Estimates, from a fitted model

Columns: ML-estimated Debye temperature [K]; ML-estimated thermal conductivity k [W/m·K]; ML-estimated bulk modulus [GPa]; ML-estimated melting point [K]
Ge2Ir2Tb: 265 17 160 2022
EuMoO4: 349 3.9 90 1666
InGa4 (Im-3m): 207 49 53 385
BaF15GeMg3Rb3: 335 1.5 45 1086
LiSb: 217 6.8 29 800
Pd2SZr4: 208 2.2 140 1663
C19H26NO: 287 3.0 10 367
Lu0.95Gd0.05Ni4P2: 402 11 180 1688
AlSn2Ta5: 280 10 180 2055
AuBi2Ni: 163 28 90 898
Nb6.71Ni6.29: 355 20 200 1632
AlCoHo: 311 12 90 1413
Ti2W: 270 19 150 2050
V12FeGe3: 494 9 180 1816
Ge4NiOs: 334 14 150 1158
Tm2LaO2: 249 13 72 2089
tristrontium dibismuthide (P-3m1, #164): 163 1.1 33 1562
EuRu: 189 14 71 1395
Ni0.75Co0.25S2: 435 4.1 90 1179
Ni2SbYb: 246 14 120 1572
Cu3O12Ru4Sr: 495 6.0 220 1524
Ta0.01V0.99C: 935 41 280 3082
PtSc6Te2: 257 3.6 79 1863
In14Pd3 (Fddd, #70): 189 33 63 592